# Neural-network predictions for materials that may not exist (not first-principles results)

compound  method  remark  ΔEf [eV/atom]
amorphous Sr37Mg34Si29 oxide  ML-r²SCAN  a learned potential made the glass  -3.07
a-Te42As37Sb8Se7Ge6  ML-r2SCAN+D3  a learned potential made the glass  0.08
a-Se83Si9Ge8  ML-r2SCAN+D3  a learned potential made the glass  -0.11
amorphous Si73Sb27 oxynitride with 36% N  ML-r²SCAN  a learned potential made the glass  -1.91
a-S41Ge36Si23  ML-r2SCAN+D3  a learned potential made the glass  -0.21
a-Si0.57Ta0.33Ti0.1O1.89N0.19  ML-r²SCAN  a learned potential made the glass  -2.74
a-SiO2-Ta2O5 (molar ratio 98.5:1.5)  ML-r²SCAN  a learned potential made the glass  -2.92
a-Sc0.5Si0.5O1.5N0.17  ML-r²SCAN  a learned potential made the glass  -3.07
amorphous Ag51Al39Ta10 oxide  ML-r²SCAN  a learned potential made the glass  -2.16
amorphous S83Sr17 oxide  ML-r²SCAN  a learned potential made the glass  -2.21
amorphous Ge11Ga12S54Se23  ML-r2SCAN+D3  a learned potential made the glass  -0.21
a-SiO2-Ta2O5-Al2O3-Y2O3 (molar ratio 49.6:20.3:16.5:13.5)  ML-r²SCAN  a learned potential made the glass  -3.13
a-Al2O3-SiO2-Ta2O5 (molar ratio 42.6:52.9:4.4)  ML-r²SCAN  a learned potential made the glass  -3.02
a-Te48Y23Ge13As10Se6  ML-r2SCAN+D3  a learned potential made the glass  -0.54
a-SiO2-La2O3-Y2O3 (molar ratio 85.1:8.6:6.3)  ML-r²SCAN  a learned potential made the glass  -3.13
a-SiO2-Al2O3 (molar ratio 98.5:1.5)  ML-r²SCAN  a learned potential made the glass  -2.92
a-Ta2O5-SiO2 (molar ratio 56.2:43.8)  ML-r²SCAN  a learned potential made the glass  -2.91
a-MgO-SiO2-HfO2 (molar ratio 45:39:16)  ML-r²SCAN  a learned potential made the glass  -3.00
amorphous TiO2-doped SiO2 (14 mol% TiO2)  ML-r²SCAN  a learned potential made the glass  -2.94
amorphous Te15Se85  ML-r2SCAN+D3  a learned potential made the glass  0.09
a-As51Sb42Si7  ML-r2SCAN+D3  a learned potential made the glass  0.02
amorphous Si67La33 oxynitride with 22% N  ML-r²SCAN  a learned potential made the glass  -2.76
a-Si0.42Sc0.32Al0.2Ti0.06O1.16N0.39  ML-r²SCAN  a learned potential made the glass  -2.70
a-Te73Sb16Ge11  ML-r2SCAN+D3  a learned potential made the glass  0.05